Task: estimate the ML-r²SCAN+rVV10 result for monoclinic GeSSeSn (space group P2₁/m).
Answer: estimated electronic band gap 0.94 eV

Task: estimate the ML-r2SCAN result for trigonal Cl₆SrZn₂ (space group P3̄1m).
Answer: direction-averaged phonon thermal conductivity of the isotopically pure crystal at 300 K from the Boltzmann transport equation with r2SCAN 1.37 W/(m K)